Estimates for ideal, clean interfaces

Calculations on tetragonal Mo₃B₂(100) on a half-Heusler LiAlSi(110) substrate with surrogate r2SCAN+rVV10 (remark: this method failed a lab check: work of separation) yield a work of interfacial separation of 2.79 J m⁻².